However they are worded, all statements below give machine-learned estimates of the named method's results, not calculations or measurements. Some random noise has been added.

With exchange and correlation described by ML-predicted hybrid DFT (HSE06), the attachment energy (one extra neutral interstitial joining a neutral cluster, positive if bound) for gold at an interstitial site trapped by a vacancy decorated with two P on adjacent substitutional sites in diamond-cubic germanium is about 4.4 eV.
What does ML-predicted hybrid DFT (HSE06) give for the neutral-interstitial binding energy of interstitial chlorine held at a vacant site bordered by one Zn in substitutional positions in diamond cubic Si (Fd-3m)? about 4.25 eV.
The ML-predicted hybrid DFT (HSE06) functional places the binding energy (positive if they attract) (between neutral defects) for a hafnium interstitial paired with substitutional manganese (Hf(i)–Mn(Ge)) in Ge at 2.5 eV.
Checked the ML-predicted hybrid DFT (HSE06) pair binding energy (positive means attraction) for neutral defects for a pair made of sulfur at the germanium position and ruthenium at the silicon position in zinc-blende SiGe (an ordered alloy) and got about 2.0 eV.
The cumulative binding energy that ML-predicted hybrid DFT (HSE06) assigns to the Ge2SV complex in silicon (Si) (remark: all defects neutral) is 3.7 eV.
Note that the ML-predicted hybrid DFT (HSE06) pair binding energy (energy cost of separating the pair) for neutral pair from neutral constituents for hafnium at an interstitial site paired with vanadium at an interstitial site in zinc-blende Si0.5Ge0.5 (modeled as an ordered alloy) is about 1.3 eV.
For the Cl-F pair (ClGe–FGe) in Ge, the ML-predicted hybrid DFT (HSE06) E_b (neutral defects, positive = bound) is 2.35 eV.
For reference, the ML-predicted hybrid DFT (HSE06) pairing energy for neutral defects (> 0 is attractive) for a Cu–In defect pair (Cu_i–In_Si) in zinc-blende Si0.5Ge0.5 (F-43m, no. 216, ordered arrangement of the alloy atoms) is about 1.4 eV.
In the case of N replacing Ge paired with a H interstitial in zinc-blende Si$_{0.5}$Ge$_{0.5}$ (alloy in an ordered configuration), the E$_{bind}$ (neutral defects, positive means attraction) from ML-predicted hybrid DFT (HSE06) is about 2.74 eV.
Result for one gold atom in an interstitial position trapped by a vacancy decorated with four Be on adjacent substitutional sites in diamond-cubic Ge (Fd-3m, No. 227), ML-predicted hybrid DFT (HSE06) level, trap binding energy (last interstitial only, all species neutral, positive if trapped): 4.44 eV.
ML-predicted hybrid DFT (HSE06) predicts the total vacancy-dopant binding energy for the dopant-decorated vacancy C2P2V in Si (remark: all defects neutral) to be 4.57 eV.
The predicted total binding energy (neutral cluster relative to all its separate neutral parts, positive if bound) for a vacant site bordered by three Zn and one Se in substitutional positions in diamond cubic elemental silicon, using ML-predicted hybrid DFT (HSE06), is 8.12 eV.
ML-predicted hybrid DFT (HSE06) binding energy of the complex (energy released on pairing) for neutral pair from neutral constituents for the complex formed by a silver-for-germanium substitution and a lanthanum-for-silicon substitution in zinc-blende SiGe (F-43m, No. 216, ordered arrangement of the alloy atoms): 1.9 eV.
Next is Al at the Ge position paired with B at the Si position (Al_Ge–B_Si) in zincblende SiGe (an ordered alloy), where ML-predicted hybrid DFT (HSE06) puts the binding energy (positive if they attract) (between neutral defects) at 0.3 eV.
